Estimates, from a fitted model

Columns: ML-estimated band gap [eV]; ML-estimated thermal conductivity λ [W m⁻¹ K⁻¹]
Na2CoC2 | 1.2 5.2
Ag2InBTe4 | 1.5 0.78
SnSO3 | 4.2 2.8
Na0.8Rb0.2InGe2Te6 | 1.0 0.49
Zn2HN | 2.5 6.0
Sn0.99In0.016Sm0.004Al0.02O | 1.5 3.3
CsAlI4 | 4.4 0.44
CuSiS3 | 2.5 2.1